Surrogate-model predictions

| compound | theory | remark | work of separation [J/m^2] |
|---|---|---|---|
| MgSb2O6(100)/LaOBr(001) junction | estimated r2SCAN+rVV10 | - | 0.26 |
| TmAu(111)/MoP(10-11) junction | estimated r2SCAN+rVV10 | - | 3.03 |
| HfW2(110)/YIr2(110) junction | estimated r2SCAN+rVV10 | - | 6.26 |
| ZrW2(110)/ZrB2(0001) junction | estimated r2SCAN+rVV10 | - | 6.25 |
| Ca2Si(001)/MoO3(100) junction | estimated r2SCAN+rVV10 | - | 2.37 |
| Ru(0001) coating on Zr-terminated SrZrO3(101) | estimated r2SCAN+rVV10 | this method failed a lab check: a work of adhesion's change between two substrates | 1.61 |
| AuZn(100)/AlGaN2(010) [wurtzite (10-10)] junction | estimated r2SCAN+rVV10 | this method failed a lab check: work of separation | 2.36 |
| TbTe(100)/cubic C(111) junction | estimated r2SCAN+rVV10 | this method failed a lab check: work of separation | 2.97 |
| P4/mmm CoPt(100) on F-43m AgI(110) | estimated r2SCAN+rVV10 | this method failed a lab check: work of separation | 1.42 |
| Fm-3m Pd(110) on I4/m CsAgO(110) | estimated r2SCAN+rVV10 | this method failed a lab check: work of separation | 1.08 |
| LaZn5(11-21)/Ni3Si(110) junction | estimated r2SCAN+rVV10 | - | 3.6 |
| NbAs2(001)/MgPdF6(01-12) junction | estimated r2SCAN+rVV10 | this method failed a lab check: work of separation | 4.68 |
| R-3m Bi(0001) on P6/mmm YCu5(0001) | estimated r2SCAN+rVV10 | - | 1.26 |
| Im-3m Mo(110) on Immm V3B4(001) | estimated r2SCAN+rVV10 | - | 5.13 |
| Im-3m Mo(100) on P6/mmm MgB2(0001) | estimated r2SCAN+rVV10 | - | 5.77 |
| Fd-3m MgAl2O4(100) on Fm-3m Na2Se(111) | estimated r2SCAN+rVV10 | - | 1.09 |
| Ta2Si(101)/CuGaO2(01-12) junction | estimated r2SCAN+rVV10 | this method failed a lab check: work of separation | 1.71 |
| tetragonal MoO2(101)/LiPd(10-10) junction | estimated r2SCAN+rVV10 | - | 2.27 |
| ilmenite-type CaSnO3(10-14)/InPO4(001) junction | estimated r2SCAN+rVV10 | - | 1.7 |
| Na(100)/Pd3Sn(100) junction | estimated r2SCAN+rVV10 | - | 1.7 |
| Pd3Sn(100)/BP(100) junction | estimated r2SCAN+rVV10 | this method failed a lab check: work of separation | 3.73 |
| P63/mmc ZrNi3(10-10) on Cmce Ga(111) | estimated r2SCAN+rVV10 | - | 3.23 |
| Re(10-11)/Ag(111) junction | estimated r2SCAN+rVV10 | - | 3.44 |
| Hf(10-11)/RhTe(10-10) junction | estimated r2SCAN+rVV10 | - | 3.55 |